Note: every value here is a machine-learned estimate of the named method's result; none was calculated or measured. Some random noise has been added.

The ML-predicted r²SCAN functional places the segregation energy for an interface between LaPd$_{3}$ (relaxed from COD 1523422) and silicon (100) containing an interstitial oxygen atom (remark: an idealized interface) at -1.5 eV.
The ML-predicted r²SCAN value of the interface segregation energy for one boron atom in place of a host Ge atom at the germanium (110) face beneath a layer of vanadium digermanide (CrSi2 type) (remark: an idealized interface) is 0.1 eV.
If you need the neutral-interstitial binding energy for a vacancy decorated with four N on adjacent substitutional sites in diamond cubic Si (Fd-3m) with a single boron interstitial attached, ML-predicted HSE gives 3.4 eV.
The relaxed interfacial work of separation for the gold (001)/lithium metasilicate-structured lithium metasilicate (100) interface after the addition of 1.3e15 atoms/cm² of oxygen (remark: this method failed a lab check: a work of adhesion's change between two substrates), according to ML-predicted r²SCAN+rVV10, is 0.57 J m-2.
ML-predicted HSE predicts the E$_{bind}$ (isolated defects minus complex) for neutral defects for Mg on La's site next to S on O's site in rhombohedral LaAlO3 (R-3c) to be 1.7 eV.
In ML-predicted HSE, the E_bind for neutral pair from neutral constituents (isolated defects minus complex) associated with a vacancy–Pd defect pair (V_{Si}–Pd_{Si}) in 4H-silicon carbide is 0.88 eV.
According to ML-predicted r²SCAN, the segregation energy (dopant energy at the best interface site minus that inside the semiconductor) for one platinum atom in an interstitial position at the cobalt disilicide/germanium (100) interface (remark: an idealized interface) equals about -2.14 eV.
Based on ML-predicted r²SCAN+rVV10, the relaxed separation energy per unit area for the nickel monoaluminide (110)/rock salt-structured titanium carbide (110) stack with sulfur impurities at 2.5e14 cm⁻² between the layers (remark: this method has passed no lab check, and failed one on pairs that react) is estimated at 2.8 J m-2.
If ML-predicted HSE is used for Be on the Ce site neighboring Cu on the Ce site in ceria (CeO₂), the resulting binding energy for neutral defects (energy cost of separating the pair) is about 0.37 eV.
Note that the ML-predicted HSE pairing energy (isolated defects minus complex) for neutral pair from neutral constituents for a Ta–S defect pair (Ta_Ge–S_Ge) in diamond-cubic Ge is about 1.48 eV.
The ML-predicted r²SCAN number for the work of adhesion (energy per area to part the interface into relaxed surfaces, leaving the impurity where the energy is lower) of a film of cobalt aluminide (110) on WSi-ended W5Si3-structured pentatungsten trisilicide (110) with 0.46 ML of chlorine at the interface (remark: not checked against measurements) is 0.16 J m-2.
In ML-predicted HSE, the E_bind (neutral defects, > 0 is attractive) associated with interstitial Au next to interstitial Pd in diamond cubic Si (Fd-3m) is about 1.4 eV.
